Surrogate-model predictions for real and hypothetical materials:

Mn6In6HgS2O16 [P-1, #2] / ML-HSE06 / estimated VBM–CBM gap 1.78 eV
Y7Ge2NI12 [P-1] / ML-HSE06 / estimated VBM–CBM gap 0.84 eV